A fitted model's guesses for possibly hypothetical materials

| Compound | Space group | Method | Rms Fermi velocity [×10⁵ m/s] |
|---|---|---|---|
| monoclinic BaBiSr | P2₁/m | ML-r2SCAN+rVV10 | 3.07 |
| orthorhombic Al₅Cu₂MgZn₂ | Imma | ML-r2SCAN | 8.5 |
| orthorhombic Ba₂Ga₄La | Immm | ML-r2SCAN | 2.90 |
| Ca2MgAg | P4/mmm | ML-r2SCAN | 6.60 |
| Ga2Ni3Si | Cmmm | ML-r2SCAN | 6.55 |
| orthorhombic Cu₂GeNi₃ | Cmmm | ML-r2SCAN | 4.99 |
| Ba9MgAg14Rh3 | P6/mmm | ML-r2SCAN | 3.63 |
| rhombohedral N₂Sc₂Zr | R3̄m | ML-r2SCAN | 3.59 |
| tetragonal Ag₄Ga₃InZr₂ | P4̄m2 | ML-r2SCAN | 5.28 |
| tetragonal Co₆P₂Y | P4/mmm | ML-r2SCAN | 3.06 |
| rhombohedral Co₂MgN | R3m | ML-r2SCAN | 2.87 |
| rhombohedral Ni₃Pd₅Sc₁₆ | R3m | ML-r2SCAN | 1.22 |
| orthorhombic Mg₉Pd₄Y₃ | Cmcm | ML-r2SCAN | 4.25 |
| tetragonal AuCaGe₂Pd | I4̄m2 | ML-r2SCAN | 7.52 |
| CaHf3N5 | Cmcm | ML-r2SCAN | 3.32 |
| monoclinic Bi₂Co₂La₂N | C2/m | ML-r2SCAN | 2.79 |